Machine-learning estimates for known or invented materials (not simulated directly).

Q: What does ML-r2SCAN+rVV10 give for Rb2Pd3Se4 in Fddd?
A: The mh is 1.57 m_e.

Task: estimate the ML-r2SCAN+rVV10 result for GdH2Rh3I3Br7 in C2.
Answer: mh 2.40 m_e

Task: estimate the ML-r2SCAN+U result for CsPbPdF6 in C2.
Answer: mh 17.9 m_e

Task: estimate the ML-DFT (r2SCAN) result for PbZr(PO4)2 in C2/m.
Answer: mh 3.06 m_e

Q: What does ML-r2SCAN+rVV10 give for Ac2MoTe3O12 in Pnma?
A: The mh is 4.0 m_e.

Task: estimate the ML-DFT (r2SCAN) result for La2ScCuS5 in Pnma.
Answer: mh 1.36 m_e

Q: What does ML-r2SCAN+U give for LiGeC2O7 in P21?
A: The mh is 10.7 m_e.

Q: What does ML-r2SCAN+rVV10 give for KRb3Tc2Br12 in Pm?
A: The mh is 4.6 m_e.

Q: What does ML-DFT (r2SCAN) give for Sr2IrH5 in P-1?
A: The mh is 2.10 m_e.

Task: estimate the ML-r2SCAN+U result for Mg2CrV2O8 in C2/c.
Answer: mh 8.4 m_e

Q: What does ML-r2SCAN+rVV10 give for RbAg2AuS2 in C2/m?
A: The mh is 0.59 m_e.

Task: estimate the ML-r2SCAN+rVV10 result for Rb2PtI2Cl4 in I4/mmm.
Answer: mh 1.36 m_e

Q: What does ML-DFT (r2SCAN) give for Na3LuZrSi2O9 in C2/c?
A: The mh is 4.1 m_e.

Task: estimate the ML-DFT (r2SCAN) result for TlPuV2O8 in C2/m.
Answer: mh 6.6 m_e

Task: estimate the ML-DFT (r2SCAN) result for MnGeBiO5 in Cmcm.
Answer: mh 3.22 m_e

Task: estimate the ML-DFT (r2SCAN) result for Sr3Ni2V4O14 in C2/c.
Answer: mh 15.0 m_e

Task: estimate the ML-DFT (r2SCAN) result for BaRh4Se8 in C2/m.
Answer: mh 1.51 m_e

Q: What does ML-r2SCAN+rVV10 give for ZrHSeAt in R3m?
A: The mh is 0.66 m_e.

Task: estimate the ML-DFT (r2SCAN) result for K2Ba2Sr7Ca2Zn2Te14 in C2.
Answer: mh 0.86 m_e

Task: estimate the ML-r2SCAN+rVV10 result for Rb2PbThS4 in C2/c.
Answer: mh 1.03 m_e

Q: What does ML-DFT (r2SCAN) give for Sc2InGaIr4S12 in P21/c?
A: The mh is 1.37 m_e.

Q: What does ML-r2SCAN+rVV10 give for silicon tetrachloride in P21/c?
A: The mh is 7.4 m_e.

Task: estimate the ML-HSE06 with spin-orbit coupling where it matters, averaged at 300 K result for Ge3O4 in C2/m.
Answer: avg. mh* at the HSE06 level 1.00 m_e

Q: What does ML-r2SCAN+rVV10 give for Mg4AsBr5 in C2/m?
A: The mh is 0.90 m_e.

Q: What does ML-DFT (r2SCAN) give for LuGaGe2O7 in P21/c?
A: The mh is 5.9 m_e.

Task: estimate the ML model of a calculation of effective masses (r2SCAN on HSE06's structure, without spin-orbit coupling) result for aluminum niobate in C2/m.
Answer: average hole effective mass 4.2 m_e

Task: estimate the ML-r2SCAN+U result for V3SIBr6 in Cm.
Answer: mh 5.2 m_e

Task: estimate the ML-DFT (r2SCAN) result for BaNiC2 in Amm2.
Answer: mh 0.91 m_e

Q: What does ML-r2SCAN+rVV10 give for C16H10O6 in P21/c?
A: The mh is 5.7 m_e.

Q: What does ML-r2SCAN+rVV10 give for C2H8Cl3MnAs in P21/c?
A: The mh is 11.0 m_e.

Q: What does ML-r2SCAN+rVV10 give for Cs2Hf2S5 in Cmce?
A: The mh is 1.36 m_e.

Q: What does ML-DFT (r2SCAN) give for YScTiGe2N6 in R-3m?
A: The mh is 0.81 m_e.